Estimated by a model fitted to DFT

Compound; Method; Remark; Interfacial work of separation [J/m^2]
tetragonal Cu2HgSiTe4(001) with a L12 ScRh3(100) overlayer; ML-r²SCAN+rVV10; this method failed a lab check: work of separation; 2.3
rhombohedral Sr3P2O8(0001) with a perovskite GdGaO3(110) overlayer; ML-r²SCAN+rVV10; -; 1.6
P-6m2 WC(10-11) on I4/mmm K2HgO2(110); ML-r²SCAN+rVV10; this method failed a lab check: work of separation; 3
I-42m V3S(110) on P4/mbm Nb3Si2(100); ML-r²SCAN+rVV10; -; 3.6
hexagonal BaNiO3(10-10) with a hexagonal Ti2GaC(10-10) overlayer; ML-r²SCAN+rVV10; this method failed a lab check: work of separation; 1.8
zircon-type TaBO4(110) with an α-Ti3SiC2(0001) overlayer; ML-r²SCAN+rVV10; this method failed a lab check: work of separation; 3.6
ZnTiO3(0001) with a La(001) overlayer; ML-r²SCAN+rVV10; this method failed a lab check: a work of adhesion's change between two substrates; 2.2
cubic PbSe(110) with a cubic LiZn(100) overlayer; ML-r²SCAN+rVV10; this method failed a lab check: work of separation; 0.9
CaCu5-type ThIr5(0001) with a tetragonal Y2BiO2(001) overlayer; ML-r²SCAN+rVV10; -; 3.7
tetragonal YPO4(110) with a rutile IrO2(100) overlayer; ML-r²SCAN+rVV10; this method failed a lab check: work of separation; 1.3
orthorhombic BaAg2(011) with a hexagonal Mg(10-11) overlayer; ML-r²SCAN+rVV10; -; 1.2
P6/mmm TiB2(10-11) on Pnma GeSe(100); ML-r²SCAN+rVV10; this method failed a lab check: work of separation; 1.4